Surrogate-model predictions

At the ML-estimated hybrid DFT (HSE06) level, a nearest-neighbor Be<sub>Hf</sub>–In<sub>Hf</sub> pair in m-hafnia (remark: shallow levels aren't counted) shows a (−3/−1) thermodynamic transition level above the valence band edge of 1.88 eV.